Estimates for ideal, clean interfaces

According to ML-r²SCAN+rVV10, Pd (001) on a TaN-terminated ε-Fe2N-type Ta$_{2}$N (11$\bar{2}$1) substrate (remark: this method has passed no lab check, and failed one on pairs that react) has a W$_{sep}$ of 4.6 J/m2.
At the ML-r²SCAN+rVV10 level, orthorhombic LaRh (001) grown on tetragonal BaTiO$_{3}$ (110) (remark: this method failed a lab check: work of separation) shows a W$_{sep}$ of 1.8 J/m2.